Estimates for ideal, clean interfaces

estimated r2SCAN+rVV10 gives IrO2(110) deposited on TmIn3(110) a work of separation of 3.6 J/m².
estimated r2SCAN+rVV10 predicts that P-3m1 HfS2(0001) on P63/mmc MoS2(0001) has a work of separation of 0.3 J/m².